formula & symmetry & method & result \\
\hline
ScFeB4 & Pbam & ML-r2SCAN & plasma energy 2.18 eV \\
Ba₂CaAl₂As₄ & #12 & ML-r2SCAN+rVV10 & average electron effective mass 0.34 m₀ \\